Q: What does ML-r2SCAN meta-GGA give for Ca2HfAl12Fe2Cu4 [Cmce]?
A: The atomisation energy per atom including spin-orbit effects is 4.02 eV per atom.

Q: What does ML-r2SCAN+rVV10 give for BrI3Na2Zn [P4/mnc, no. 128]?
A: The atomisation energy per atom including spin-orbit effects is 2.40 eV per atom.

Task: estimate the ML-r2SCAN meta-GGA result for Cu4F24Ni2Ta3 [P6_322, no. 182].
Answer: atomisation energy per atom including spin-orbit effects 4.79 eV per atom

Q: What does ML-r2SCAN meta-GGA give for HfRh4Y3 [P4/mmm, no. 123]?
A: The atomisation energy per atom including spin-orbit effects is 5.81 eV per atom.

Task: estimate the ML-r2SCAN meta-GGA result for As2O5Zn2 [P2_1/c, no. 14].
Answer: atomisation energy per atom including spin-orbit effects 3.99 eV per atom

Task: estimate the ML-r2SCAN+rVV10 result for Cl24Cs6Ir4K2NaRb3 [R-3, no. 148].
Answer: atomisation energy per atom including spin-orbit effects 3.41 eV per atom

Task: estimate the ML-r2SCAN+rVV10 result for AgCl6CsPt [P312, no. 149].
Answer: atomisation energy per atom including spin-orbit effects 2.99 eV per atom

Q: What does ML-r2SCAN meta-GGA give for Mg8Al2Sb [C2/m]?
A: The atomisation energy per atom including spin-orbit effects is 2.14 eV per atom.

Q: What does ML-r2SCAN meta-GGA give for KNbO8P2 [C2/c, no. 15]?
A: The atomisation energy per atom including spin-orbit effects is 5.72 eV per atom.

Task: estimate the ML-r2SCAN meta-GGA result for As4Ca3O2Zn2 [P-3m1, no. 164].
Answer: atomisation energy per atom including spin-orbit effects 3.90 eV per atom

Task: estimate the ML-r2SCAN meta-GGA result for Ni3Ge [C2/m].
Answer: atomisation energy per atom including spin-orbit effects 4.58 eV per atom

Q: What does ML-r2SCAN meta-GGA give for BaInZn5 [Pnma]?
A: The atomisation energy per atom including spin-orbit effects is 1.92 eV per atom.

Task: estimate the ML-r2SCAN meta-GGA result for AcHg2Mo6Sb5Zr [Immm, no. 71].
Answer: atomisation energy per atom including spin-orbit effects 3.98 eV per atom

Q: What does ML-r2SCAN meta-GGA give for Fe8GaMn16Rh7 [R3m, no. 160]?
A: The atomisation energy per atom including spin-orbit effects is 4.17 eV per atom.

Q: What does ML-r2SCAN meta-GGA give for CaMg2GePt2Au2 [I4122]?
A: The atomisation energy per atom including spin-orbit effects is 3.99 eV per atom.

Q: What does ML-r2SCAN meta-GGA give for Ag2AuZn3 [Cmmm, no. 65]?
A: The atomisation energy per atom including spin-orbit effects is 2.41 eV per atom.

Q: What does ML-r2SCAN meta-GGA give for In3IrSc4 [Im-3m, no. 229]?
A: The atomisation energy per atom including spin-orbit effects is 4.29 eV per atom.

Q: What does ML-r2SCAN+rVV10 give for O13Pa2Se3Sm2 [Cmce, no. 64]?
A: The atomisation energy per atom including spin-orbit effects is 5.92 eV per atom.

Task: estimate the ML-r2SCAN meta-GGA result for AuGe4Ir3Y2 [P-4m2, no. 115].
Answer: atomisation energy per atom including spin-orbit effects 5.33 eV per atom

Task: estimate the ML-r2SCAN+rVV10 result for Ga14H22N2Sn [Cmcm, no. 63].
Answer: atomisation energy per atom including spin-orbit effects 2.75 eV per atom

Task: estimate the ML-r2SCAN meta-GGA result for CoMgMn3Si7Ta [Pm, no. 6].
Answer: atomisation energy per atom including spin-orbit effects 4.58 eV per atom

Q: What does ML-r2SCAN meta-GGA give for BaPtS3 [R3c]?
A: The atomisation energy per atom including spin-orbit effects is 4.42 eV per atom.

Q: What does ML-r2SCAN+rVV10 give for BaPt2SnBi [P21/m]?
A: The atomisation energy per atom including spin-orbit effects is 4.45 eV per atom.

Q: What does ML-r2SCAN meta-GGA give for Mg3Sr5 [I4/mcm, no. 140]?
A: The atomisation energy per atom including spin-orbit effects is 1.82 eV per atom.

Task: estimate the ML-r2SCAN+rVV10 result for Mn3CrTe8 [R-3m].
Answer: atomisation energy per atom including spin-orbit effects 3.06 eV per atom

Task: estimate the ML-r2SCAN meta-GGA result for Ni3Pd4Sb [I4/mmm, no. 139].
Answer: atomisation energy per atom including spin-orbit effects 4.19 eV per atom

Q: What does ML-r2SCAN meta-GGA give for C4HfZr4 [I4/m, no. 87]?
A: The atomisation energy per atom including spin-orbit effects is 7.46 eV per atom.

Task: estimate the ML-r2SCAN meta-GGA result for AgBiPdPt [F-43m, no. 216].
Answer: atomisation energy per atom including spin-orbit effects 3.52 eV per atom

Q: What does ML-r2SCAN meta-GGA give for CaAu2Te2 [P21/m]?
A: The atomisation energy per atom including spin-orbit effects is 3.33 eV per atom.

Task: estimate the ML-r2SCAN meta-GGA result for HfMg3CuAuC2 [P-4m2].
Answer: atomisation energy per atom including spin-orbit effects 4.48 eV per atom

Task: estimate the ML-r2SCAN meta-GGA result for Bi2O8TcTl [P-3, no. 147].
Answer: atomisation energy per atom including spin-orbit effects 3.88 eV per atom

Task: estimate the ML-r2SCAN meta-GGA result for CrIr12V3 [P4/mmm, no. 123].
Answer: atomisation energy per atom including spin-orbit effects 6.34 eV per atom